Surrogate-model predictions

Calculations on a film of tetragonal WB(001) on NaCl-type HoS(100) with ML-r2SCAN+rVV10 yield a work of separation of 2.01 J/m². With ML-r2SCAN+rVV10, we obtain for a film of tetragonal TlAlF4(001) on trigonal SrZn2As2(0001) a work of separation of 0.3 J/m².